{"formula": "AlP0.8125As0.1875/Al0.375Ga0.625As0.6875P0.3125 interface, coherently strained to (001)-oriented In0.3125Ga0.6875P", "xc": "ML-HSE06 + SOC", "estimated band gap of the second layer [eV]": 1.98}
{"formula": "AlSb0.4375As0.5625/Zn0.6875Mg0.3125S0.875Se0.125 interface, coherently strained to (001)-oriented InAs", "xc": "ML-HSE06 + SOC", "estimated band gap of the second layer [eV]": 1.51}
{"formula": "Ga0.875In0.125P/Ga0.3125Al0.6875P interface, coherently strained to (001)-oriented In0.125Al0.875P", "xc": "ML-HSE06 + SOC", "estimated band gap of the second layer [eV]": 2.11}
{"formula": "Ge0.09375Si0.90625/In0.125Ga0.875As0.75Sb0.25 interface, coherently strained to (001)-oriented Si0.78125Ge0.21875", "xc": "ML-HSE06 + SOC", "estimated band gap of the second layer [eV]": 0.601}